Machine-learning estimates, not calculations

{"formula": "tetragonal Mo5Ge3(110)/cubic TmAu(110) interface", "xc": "ML-estimated r2SCAN+rVV10", "W_sep [J m⁻²]": 2.9}
{"formula": "cubic YPd3(100)/cubic SrMg(100) interface", "xc": "ML-estimated r2SCAN+rVV10", "W_sep [J m⁻²]": 3.3}
{"formula": "CsCl-type YAg(110)/quartz-type AlAsO4(01-12) interface", "xc": "ML-estimated r2SCAN+rVV10", "remark": "this method failed a lab check: work of separation", "W_sep [J m⁻²]": 2.7}
{"formula": "NaCl-type TbAs(100)/bct In(101) interface", "xc": "ML-estimated r2SCAN+rVV10", "W_sep [J m⁻²]": 0.8}
{"formula": "Cu3Au-type NbIr3(100)/monoclinic Cu6Sn5(001) interface", "xc": "ML-estimated r2SCAN+rVV10", "W_sep [J m⁻²]": 3.9}
{"formula": "tetragonal NbAs(103)/tetragonal Pt2Si(112) interface", "xc": "ML-estimated r2SCAN+rVV10", "W_sep [J m⁻²]": 2}
{"formula": "hexagonal Tm(10-11)/anti-ThCr2Si2-type Gd2BiO2(101) interface", "xc": "ML-estimated r2SCAN+rVV10", "W_sep [J m⁻²]": 2.5}
{"formula": "rhombohedral HgIn(10-14)/Cu3Au-type HfIr3(111) interface", "xc": "ML-estimated r2SCAN+rVV10", "W_sep [J m⁻²]": 2.7}
{"formula": "B1 TbTe(100)/tetragonal Hf2Si(101) interface", "xc": "ML-estimated r2SCAN+rVV10", "W_sep [J m⁻²]": 1.6}
{"formula": "P4/nmm ZrSiS(001) on P63/mmc Ta4AlC3(0001)", "xc": "ML-estimated r2SCAN+rVV10", "W_sep [J m⁻²]": 2.4}
{"formula": "Sr(111) bonded to LaAlO3(11−20)", "xc": "ML-estimated r2SCAN+rVV10", "remark": "this method failed a lab check: a work of adhesion's change between two substrates", "W_sep [J m⁻²]": 0.9}
{"formula": "body-centered cubic W(110)/cubic HoTl(111) interface", "xc": "ML-estimated r2SCAN+rVV10", "W_sep [J m⁻²]": 3.1}
{"formula": "tetragonal NbAs(101)/hexagonal YSF(0001) interface", "xc": "ML-estimated r2SCAN+rVV10", "remark": "this method failed a lab check: work of separation", "W_sep [J m⁻²]": 1}
{"formula": "Pm-3m NbIr3(111) on Fd-3m Ge(100)", "xc": "ML-estimated r2SCAN+rVV10", "remark": "this method failed a lab check: work of separation", "W_sep [J m⁻²]": 3.1}
{"formula": "rhombohedral Bi4Se3(0001)/AlB2-type YbSi2(11-21) interface", "xc": "ML-estimated r2SCAN+rVV10", "W_sep [J m⁻²]": 0.9}
{"formula": "Sc(0001) bonded to V2C(110)", "xc": "ML-estimated r2SCAN+rVV10", "remark": "this method has passed no lab check, and failed one on pairs that react", "W_sep [J m⁻²]": 3.6}
{"formula": "P63/mmc Pt2Si3(10-10) on P-3m1 Ta2C(01-11)", "xc": "ML-estimated r2SCAN+rVV10", "W_sep [J m⁻²]": 2.9}
{"formula": "rhombohedral Bi(0001)/trigonal Mg3Sb2(10-11) interface", "xc": "ML-estimated r2SCAN+rVV10", "remark": "this method failed a lab check: work of separation", "W_sep [J m⁻²]": 0.5}
{"formula": "rhombohedral Sb(0001)/cubic GaSb(111)B interface", "xc": "ML-estimated r2SCAN+rVV10", "remark": "this method failed a lab check: work of separation", "W_sep [J m⁻²]": 0.4}
{"formula": "D0a Cu3Al(100)/orthorhombic BaBr2(101) interface", "xc": "ML-estimated r2SCAN+rVV10", "remark": "this method failed a lab check: work of separation", "W_sep [J m⁻²]": 0.4}
{"formula": "rhombohedral BaSnF6(10-10)/cubic Cs2PbCl6(100) interface", "xc": "ML-estimated r2SCAN+rVV10", "W_sep [J m⁻²]": 0.4}
{"formula": "TaN(10-11) [P-6m2]/tetragonal Co2B(101) interface", "xc": "ML-estimated r2SCAN+rVV10", "W_sep [J m⁻²]": 4.4}
{"formula": "V(110) bonded to TaSi2(10−11)", "xc": "ML-estimated r2SCAN+rVV10", "remark": "this method has passed no lab check, and failed one on pairs that react", "W_sep [J m⁻²]": 4.4}
{"formula": "orthorhombic ScGe(010)/orthorhombic perovskite YScO3(100) interface", "xc": "ML-estimated r2SCAN+rVV10", "remark": "this method failed a lab check: work of separation", "W_sep [J m⁻²]": 1.6}
{"formula": "rutile-type IrO2(110)/cubic SrTiO3(110) interface", "xc": "ML-estimated r2SCAN+rVV10", "remark": "this method failed a lab check: work of separation", "W_sep [J m⁻²]": 1.4}
{"formula": "I4/mcm Hf2Si(211) on R-3m KErS2(0001)", "xc": "ML-estimated r2SCAN+rVV10", "remark": "this method failed a lab check: work of separation", "W_sep [J m⁻²]": 0.3}
{"formula": "cubic LaH2(111)/hexagonal CdS(10-10) interface", "xc": "ML-estimated r2SCAN+rVV10", "remark": "this method failed a lab check: work of separation", "W_sep [J m⁻²]": 1.3}
{"formula": "Fm-3m ThN(100) on Pm-3m SrZrO3(100)", "xc": "ML-estimated r2SCAN+rVV10", "remark": "this method failed a lab check: work of separation", "W_sep [J m⁻²]": 1.7}
{"formula": "tetragonal CrO2(100)/body-centered cubic Ta(100) interface", "xc": "ML-estimated r2SCAN+rVV10", "W_sep [J m⁻²]": 4}
{"formula": "cubic BeS(110)/rhombohedral Ga2O3(10-11) interface", "xc": "ML-estimated r2SCAN+rVV10", "W_sep [J m⁻²]": 1.3}
{"formula": "cubic Co2MnSi(110)/rhombohedral KDyS2(10-14) interface", "xc": "ML-estimated r2SCAN+rVV10", "remark": "this method failed a lab check: work of separation", "W_sep [J m⁻²]": 1.2}
{"formula": "cubic Nb3Ge(100)/monoclinic Ni3Sn4(100) interface", "xc": "ML-estimated r2SCAN+rVV10", "W_sep [J m⁻²]": 3.8}